Predictions of a model fitted to DFT for known or invented materials.

crystal, space group, method, remark, result
a-ZrO₂ covered by W₃Ti, -, ML-r²SCAN, a learned potential made the glass; this method failed a lab check, effective metal work function 3.91 eV
TaCuAl, "Amm2, No. 38", ML-r²SCAN, -, plasma frequency 2.46 eV
RbAc₆La₂HO₁₂, "P4/mmm, No. 123", ML-r2SCANh, -, formation energy per atom -3.27 eV/atom
Ba₄Al₆O₁₃, "P6₃mc, No. 186", ML-r²SCAN, -, conduction-band effective mass 0.47 m_0